Approximate values from a learned model for known or invented materials (not calculations).

Within ML-DFT-HSE06, RbBa2SnBiH2(CN2) (P3m1, #156) is found to have a predicted band gap of 1.53 eV.
Within ML-DFT-HSE06, Ti2Pb3S7 (I4/mmm, #139) is found to have a predicted band gap of 0.59 eV.
SrZn2Sn2O7 (Imm2) was studied in ML-DFT-HSE06, where its predicted band gap equals 2.93 eV.
LaSmSeO (R3m, #160) was studied in ML-DFT-HSE06 (remark: 4f levels left out), where its predicted band gap equals 0.00 eV.
Within ML-DFT-HSE06, Hf10Tl3O30 (C2/m, #12) is found to have a predicted band gap of 0.95 eV.
Within ML-DFT-HSE06, Cs4AsF3 (Cmcm, #63) is found to have a predicted band gap of 0.85 eV.
Within ML-DD-r2SCANH with spin-orbit coupling, Nb3SIBr3Cl3 (P-3m1, #164) is found to have a predicted band gap of 1.81 eV.
Within ML-DFT-HSE06, ZnNa3H5 (I4/mcm, #140) is found to have a predicted band gap of 4.57 eV.
Hf6P2WSe8 (Cmcm) was studied in ML-DFT-HSE06, where its predicted band gap equals 0.00 eV.
V4ZrO12 (R3c, #161) was studied in ML-DFT-HSE06, where its predicted band gap equals 3.73 eV.
Bi8Te7 (C2/m, #12) was studied in ML-DFT-HSE06, where its predicted band gap equals 0.00 eV.
Within ML-DFT-HSE06, C16H19NO (P-1, #2) is found to have a predicted band gap of 4.13 eV.